Bi6O8Se [P4/mmm] / ML-r2SCAN+rVV10 shifted to the HSE06 gap / birefringence at 589 nm 0.154
TlCaAlF6 [#74] / ML-r2SCAN shifted to the HSE06 gap + spin-orbit coupling / birefringence at 589 nm 0.0145
F14H14Si2O6Ti [#15] / ML-r2SCAN+rVV10 shifted to the HSE06 gap / birefringence at 589 nm 0.031
Ni2CrNb3(PO4)6 [#146] / ML-r2SCAN+U shifted to the HSE06 gap / birefringence at 589 nm 0.200